Estimated by a model fitted to DFT

| Formula | Space group | System | Functional | Remark | Result |
|---|---|---|---|---|---|
| 4H-SiC | P63mc | Si substituting for C as a nearest neighbour of the Sn_C substitutional defect | ML-HSE06 | shallow levels aren't counted | location of ε(+2/+1) above the valence band edge 0.8 eV |
| wurtzite GaN | - | 1NN complex of Re at a site normally held by Ga with Zr occupying one Ga site | ML-predicted HSE06 | shallow levels aren't counted | ε(+2/+1) above the valence band maximum 2.01 eV |
| bulk 2H-MoS2 | - | Mo on S's site next to Na on Mo's site | ML-estimated HSE06 | shallow levels aren't counted | ε(-1/-2) referenced to the valence band edge 0.96 eV |
| monoclinic HfO2 | - | Nb_Hf-Mn_i complex | estimated HSE06 | shallow levels aren't counted | 0/-1 level relative to the VBM 4.37 eV |
| rutile GeO2 | - | Fe_Ge-N_O complex | ML-estimated HSE06 | shallow levels aren't counted | ε(+5/+4) referenced to the valence band edge 0 eV |
| zircon-type HfSiO4 | - | B atom occupying a Si site paired with a Mo atom occupying a Si site | ML-predicted HSE06 | shallow levels aren't counted | E(-2/-3) − E_VBM 6.85 eV |
| alpha-Al2O3 | R-3c | Ti occupying one Al site directly beside one Fe atom in place of a host Al atom | estimated HSE06 | shallow levels aren't counted | transition level above valence band (+2/+1) 0.69 eV |
| orthorhombic Si2N2O | - | Mg_Si substitutional defect and Ti substituting for Si on neighbouring sites | surrogate HSE06 | shallow levels aren't counted | position of the -2/-3 level above the VBM 6.07 eV |
| monoclinic ZrO2 | - | Nb_Zr substitution beside a Mg_Zr substitution | surrogate HSE06 | shallow levels aren't counted | -1/-2 level relative to the VBM 4.24 eV |
| BN | F-43m | nearest-neighbour configuration of a single Ti atom replacing B and the B monovacancy | ML-predicted HSE06 | shallow levels aren't counted | ε(0/-1) above the valence band maximum 2.28 eV |
| silicon | - | complex of tellurium on the silicon site and a chromium interstitial | surrogate HSE06 | shallow levels aren't counted | (+2/+1) level measured from the valence band maximum 0.47 eV |
| wurtzite AlN | - | Mn on Al's site next to O on N's site | ML-estimated HSE06 | shallow levels aren't counted | -1/-2 thermodynamic level (from VBM) 5.53 eV |